Q: What does ML-DFT (r2SCAN) give for LaRhGaSn2 in P4/nmm?
A: The interband ε2 (3 eV) is 14.

Task: estimate the ML-r2SCAN+rVV10 shifted to the HSE06 gap result for orthorhombic Ba₂HgSnSe₅ in Cmc2₁.
Answer: efficiency of an ideal solar cell 0.5 μm thick by direct absorption 22 %